At the ML-DFT (r2SCAN) level, Cu2Mg3Ca2 (C2/m, no. 12) shows a Drude plasma frequency of 5.1 eV.
According to ML-DFT (r2SCAN), Ti8Ge2PtC5 (Cmcm, no. 63) has a Drude plasma frequency of 3.0 eV.
According to ML-DFT (r2SCAN), Ca2Mg3Pd (R-3m) has a Drude plasma frequency of 5.0 eV.
According to ML-DFT (r2SCAN), PtZnCa4 (C2/c, no. 15) has a Drude plasma frequency of 2.8 eV.
According to ML-DFT (r2SCAN), Pd2Cu2Ag (Cmmm) has a Drude plasma frequency of 6.1 eV.
At the ML-DFT (r2SCAN) level, Ba2Li6GaAl (R-3m) shows a Drude plasma frequency of 2.0 eV.
According to ML-DFT (r2SCAN), Mn3Pt4Au (Pmmm) has a Drude plasma frequency of 4.2 eV.
According to ML-DFT (r2SCAN), Ir2InTe3 (P-3m1, no. 164) has a Drude plasma frequency of 3.1 eV.
At the ML-DFT (r2SCAN) level, PdRuYSi2 (I-4m2, no. 119) shows a Drude plasma frequency of 4.1 eV.
According to ML-DFT (r2SCAN), AuIr8Ba3 (R3m, no. 160) has a Drude plasma frequency of 3.2 eV.
According to ML-DFT (r2SCAN), Mn6PdNi5 (Cmmm, no. 65) has a Drude plasma frequency of 4.6 eV.
At the ML-DFT (r2SCAN) level, SnIn2Pd6 (C2/m, no. 12) shows a Drude plasma frequency of 5.7 eV.
At the ML-DFT (r2SCAN) level, Cd2CuGeSe4 (I-42m, no. 121) shows a Drude plasma frequency of 2.1 eV.
According to ML-r2SCAN+rVV10, CsK2Sc9Te12 (C2/m) has a Drude plasma frequency of 2.2 eV.
At the ML-DFT (r2SCAN) level, Os2CuVNb6 (Cc, no. 9) shows a Drude plasma frequency of 3.2 eV.
According to ML-DFT (r2SCAN), Sn2RhY (Cmcm, no. 63) has a Drude plasma frequency of 3.9 eV.